I4/mmm TiAl3(001) on Pnnm RuSb2(101) | ML-r2SCAN+rVV10 with HSE06 band edges (remark: this method failed a lab check) | n-type Schottky barrier height: 0.3 eV
cubic indium arsenide (111)A covered by monoclinic CuAl(001) | ML-r2SCAN+rVV10 with HSE06 band edges (remark: this method failed a lab check) | n-type Schottky barrier height: -0.2 eV
orthorhombic ZrGeTe4(010) covered by cubic tantalum carbide (100) | ML-r2SCAN+rVV10 with HSE06 band edges (remark: this method failed a lab check) | n-type Schottky barrier height: 0.3 eV
rosiaite-type lead metaantimonate (10-11) covered by cubic hafnium dodecaboride (111) | ML-r2SCAN+rVV10 with HSE06 band edges (remark: this method failed a lab check) | n-type Schottky barrier height: 0.7 eV
cubic cesium tellurium chloride (111) covered by hexagonal titanium(0001) | ML-r2SCAN+rVV10 with HSE06 band edges (remark: this method failed a lab check) | n-type Schottky barrier height: 0.8 eV
tetragonal barium molybdate (001) covered by tetragonal iron platinum (001) | ML-r2SCAN+rVV10 with HSE06 band edges (remark: this method failed a lab check) | n-type Schottky barrier height: 0.9 eV
orthorhombic Ba3P4(110) covered by hexagonal molybdenum mononitride (10-10) | ML-r2SCAN+rVV10 with HSE06 band edges (remark: this method failed a lab check) | n-type Schottky barrier height: 0.4 eV
orthorhombic disilicon dinitride oxide (100) covered by bcc sodium(111) | ML-r2SCAN+rVV10 with HSE06 band edges (remark: this method failed a lab check) | n-type Schottky barrier height: 3.0 eV
loellingite iron diarsenide (010) covered by hexagonal Ta4AlC3(0001) | ML-r2SCAN+rVV10 with HSE06 band edges (remark: this method failed a lab check) | n-type Schottky barrier height: 0.3 eV
rhombohedral scandium borate (10-11) covered by α-V3S(100) | ML-r2SCAN+rVV10 with HSE06 band edges (remark: this method failed a lab check) | n-type Schottky barrier height: 1.6 eV
thortveitite-type lutetium pyrosilicate (110) covered by fcc cobalt(111) | ML-r2SCAN+rVV10 with HSE06 band edges (remark: this method failed a lab check) | n-type Schottky barrier height: 2.3 eV
P63/mmc Ti3Al(20-21) on F-43m AlAs(110) | ML-r2SCAN+rVV10 with HSE06 band edges (remark: this method failed a lab check) | n-type Schottky barrier height: 0.6 eV
tetragonal Ba2OTe(001) covered by fcc copper(111) | ML-r2SCAN+rVV10 with HSE06 band edges (remark: this method failed a lab check) | n-type Schottky barrier height: 0.4 eV
cubic lithium antimonide (111) covered by fcc gold(111) | ML-r2SCAN+rVV10 with HSE06 band edges (remark: this method failed a lab check) | n-type Schottky barrier height: 0.9 eV
hexagonal sodium peroxide (0001) covered by hexagonal cobalt(0001) | ML-r2SCAN+rVV10 with HSE06 band edges (remark: this method failed a lab check) | n-type Schottky barrier height: 2.3 eV
cubic lithium antimonide (111) covered by B2 HoMg(110) | ML-r2SCAN+rVV10 with HSE06 band edges (remark: this method failed a lab check; 4f levels left out) | n-type Schottky barrier height: 0.3 eV
rhombohedral sodium bifluoride (01-12) covered by orthorhombic IrGe(001) | ML-r2SCAN+rVV10 with HSE06 band edges (remark: this method failed a lab check) | n-type Schottky barrier height: 3.3 eV
columbite calcium metaniobate (010) covered by fcc gold(111) | ML-r2SCAN+rVV10 with HSE06 band edges (remark: this method failed a lab check) | n-type Schottky barrier height: 1.7 eV
rhombohedral lanthanum aluminate (10-14) covered by cubic yttrium hexaboride (110) | ML-r2SCAN+rVV10 with HSE06 band edges (remark: this method failed a lab check) | n-type Schottky barrier height: 1.4 eV
P42/mnm TaO2(110) on P63/mmc MoTe2(0001), fit 2 | ML-r2SCAN+rVV10 with HSE06 band edges (remark: this method failed a lab check) | n-type Schottky barrier height: 0.3 eV
pyrochlore gadolinium stannate (110) covered by hexagonal Nb4AlC3(0001) | ML-r2SCAN+rVV10 with HSE06 band edges (remark: this method failed a lab check; 4f levels left out) | n-type Schottky barrier height: 1.1 eV
P4/mmm FeNi(100) on P63/mmc MoS2(0001) | ML-r2SCAN+rVV10 with HSE06 band edges (remark: this method failed a lab check) | n-type Schottky barrier height: 0.6 eV
rock-salt lithium fluoride (100) covered by monoclinic Co2Al9(101) | ML-r2SCAN+rVV10 with HSE06 band edges (remark: this method failed a lab check) | n-type Schottky barrier height: 4.6 eV
orthorhombic Rb2PtS2(011) covered by α-Ga(001) | ML-r2SCAN+rVV10 with HSE06 band edges (remark: this method failed a lab check) | n-type Schottky barrier height: 0.9 eV